Output of a DFT surrogate for materials that may not exist (not first-principles results)

Crystal, Space group, System, Method, Result
B6Ba6CaO18Sn, R-3, at 300 K, ML-r²SCAN, isotopically pure lattice thermal conductivity 1.84 W/(m K)
Ca4Sn3GeSe8, I-4m2, temperature: 300, ML-r²SCAN, mean lattice thermal conductivity with one isotope of each element at 300 K by the Boltzmann equation in r2SCAN 1.34 W/(m K)
La3YSe6, P21/c, -, ML-r²SCAN+rVV10, mean lattice thermal conductivity with one isotope of each element at 300 K by the Boltzmann equation in r2SCAN 1.09 W/(m K)
S7Se7Si4Sn4Te2, P2_1, -, ML-r²SCAN+rVV10, mean lattice thermal conductivity with one isotope of each element at 300 K by the Boltzmann equation in r2SCAN 0.85 W/(m K)
Ga6O14Pb5, Cmc2_1, -, ML-r²SCAN+rVV10, mean lattice thermal conductivity with one isotope of each element at 300 K by the Boltzmann equation in r2SCAN 1.02 W/(m K)
Ba4BrClN2, R-3m, -, ML-r²SCAN, mean lattice thermal conductivity with one isotope of each element at 300 K by the Boltzmann equation in r2SCAN 1.36 W/(m K)
ScSe9W3Y, Pnma, at 300 K, ML-r²SCAN+rVV10, isotopically pure lattice thermal conductivity 3.7 W/(m K)
phosphoric anhydride, C2/c, at 300 K, ML-r²SCAN, isotopically pure lattice thermal conductivity 16.9 W/(m K)
CuO3Y, Pnma, at 300 K, ML-r²SCAN, isotopically pure lattice thermal conductivity 9.7 W/(m K)
S15Zn16, I-43m, temperature: 300, ML-r²SCAN, mean lattice thermal conductivity with one isotope of each element at 300 K by the Boltzmann equation in r2SCAN 19.6 W/(m K)
InPSSe3, P1, at 300 K, ML-r²SCAN+rVV10, isotopically pure lattice thermal conductivity 2.49 W/(m K)
Na2PtTe2, Cmc2_1, -, ML-r²SCAN, mean lattice thermal conductivity with one isotope of each element at 300 K by the Boltzmann equation in r2SCAN 1.09 W/(m K)
As16Ga8MnSi4Zn3, P-42m, -, ML-r²SCAN, mean lattice thermal conductivity with one isotope of each element at 300 K by the Boltzmann equation in r2SCAN 21.2 W/(m K)
BeN4Sc2Si, Pmn2_1, temperature: 300, ML-r²SCAN, mean lattice thermal conductivity with one isotope of each element at 300 K by the Boltzmann equation in r2SCAN 18.5 W/(m K)
CaHo2O4, P-4m2, temperature: 300, ML-r²SCAN, mean lattice thermal conductivity with one isotope of each element at 300 K by the Boltzmann equation in r2SCAN 5.7 W/(m K)
Li2S8TiZn5, P-4, at 300 K, ML-r²SCAN, isotopically pure lattice thermal conductivity 8.9 W/(m K)
monocalcium silicate, C2/c, at 300 K, ML-r²SCAN, isotopically pure lattice thermal conductivity 2.81 W/(m K)
Na2BaMg(PO4)2, P1, temperature: 300, ML-r²SCAN, mean lattice thermal conductivity with one isotope of each element at 300 K by the Boltzmann equation in r2SCAN 1.24 W/(m K)
Gd2O4Pd, P1, at 300 K, ML-r²SCAN, isotopically pure lattice thermal conductivity 6.6 W/(m K)
B2O6SrZr, R-3, at 300 K, ML-r²SCAN, isotopically pure lattice thermal conductivity 4.6 W/(m K)
CuEuS3Sm, Pnma, -, ML-r²SCAN+rVV10, mean lattice thermal conductivity with one isotope of each element at 300 K by the Boltzmann equation in r2SCAN 2.39 W/(m K)
Mg2ZnS3, Cmc21, at 300 K, ML-r²SCAN, isotopically pure lattice thermal conductivity 14.4 W/(m K)
Ba2CaLa2S12Zr3, P1, -, ML-r²SCAN, mean lattice thermal conductivity with one isotope of each element at 300 K by the Boltzmann equation in r2SCAN 0.97 W/(m K)
S4Sm2Zn, Fd-3m, -, ML-r²SCAN+rVV10, mean lattice thermal conductivity with one isotope of each element at 300 K by the Boltzmann equation in r2SCAN 4.2 W/(m K)
Co2SSnZr2, I-42d, temperature: 300, ML-r²SCAN+rVV10, mean lattice thermal conductivity with one isotope of each element at 300 K by the Boltzmann equation in r2SCAN 16.4 W/(m K)
O7TiY2, Cmc2_1, -, ML-r²SCAN, mean lattice thermal conductivity with one isotope of each element at 300 K by the Boltzmann equation in r2SCAN 3.9 W/(m K)
Ag2In2Se8SiSn, P-1, at 300 K, ML-r²SCAN+rVV10, isotopically pure lattice thermal conductivity 0.62 W/(m K)
β-sodium metagallate, -, temperature: 300, ML-r²SCAN, mean lattice thermal conductivity with one isotope of each element at 300 K by the Boltzmann equation in r2SCAN 9.8 W/(m K)
Ca2HgAs2, Cmc21, -, ML-r²SCAN, mean lattice thermal conductivity with one isotope of each element at 300 K by the Boltzmann equation in r2SCAN 1.11 W/(m K)
As4BCuSi2, I-4, -, ML-r²SCAN+rVV10, mean lattice thermal conductivity with one isotope of each element at 300 K by the Boltzmann equation in r2SCAN 37 W/(m K)
CaSrTeSe, R3m, at 300 K, ML-r²SCAN+rVV10, isotopically pure lattice thermal conductivity 6.0 W/(m K)
CoF6PdZn, P-31c, at 300 K, ML-r²SCAN, isotopically pure lattice thermal conductivity 4.5 W/(m K)